Estimated by a model fitted to DFT

1. α-Al2O3, nearest-neighbour configuration of one Mn atom in an interstitial position and the Si-on-Al substitution: surrogate HSE06 energy gain upon Si_Al(+1) + Mn_i(+4) → Si_Al–Mn_i(+5) -1.38 eV
2. 4H-SiC, F occupying one C site directly beside F occupying one C site: ML-estimated HSE06 binding energy, neutral complex from neutral partners 2.36 eV
3. monoclinic HfO2, Re_Hf–V_Hf pair carrying total charge -1: estimated r2SCAN long-range migration barrier 3.57 eV
4. α-quartz SiO2, Cu_i interstitial paired with interstitial F: estimated HSE06 binding energy when E_F lies at the valence band's top -0.33 eV
5. w-AlN, C atom occupying a N site beside an As atom occupying a N site: estimated HSE06 binding energy of the neutral pair 0.74 eV
6. wurtzite GaN, Al atom occupying a Ga site next to Ga on the N site: ML-HSE06 (remark: shallow levels aren't counted) transition level for +4/+2 relative to the VBM 0.81 eV
7. InGaZnO4 [P2/m], one Y atom in place of a host In atom paired with the Mg-on-In substitution at nearest-neighbour distance, an ordered alloy: ML-HSE06 equilibrium binding energy at mid-gap 0.06 eV
8. diamond cubic Si [Fd-3m], Ni_i defect adjacent to the Mg-on-Si substitution: ML-HSE06 (remark: shallow levels aren't counted) +1/0 charge-state transition energy above the VBM 0.11 eV
9. bulk 2H-MoS2, nearest-neighbour configuration of the N_S substitutional defect and Al on the Mo sublattice: surrogate HSE06 binding energy (positive if they attract) (Al_Mo(-1) + N_S(0) + h⁺ → Al_Mo–N_S(0)) 0.43 eV
10. Ge-I, interstitial Na next to interstitial Ge: ML-HSE06 pair binding energy at total charge -1 0.5 eV
11. bulk hexagonal BN, As on N's site next to O on N's site: ML-predicted HSE06 (remark: shallow levels aren't counted) ε(+1/0) − E_V 4.04 eV
12. quartz-type GeO2, Al_Ge-Ti_Ge pair: ML-HSE06 binding energy with pair and constituents neutral 0.21 eV
13. ZnO [P63mc], Ar interstitial carrying total charge 0, wurtzite: estimated r2SCAN energy barrier for diffusion (excluding formation) 0.68 eV
14. monoclinic ZrO2 [P21/c], W_Zr substitutional defect as a nearest neighbour of Ta on the Zr sublattice: surrogate HSE06 energy released by the reaction Ta_Zr(0) + W_Zr(-1) + e⁻ → Ta_Zr–W_Zr(-2) 0.15 eV